Estimated by a model fitted to DFT

Within ML-estimated HSE06, the C–W complex (C_O–W_Hf) in monoclinic HfO₂ (space group P2₁/c, no. 14) (remark: shallow levels aren't counted) is found to have an ε(4+/0) − Ev of 2.34 eV.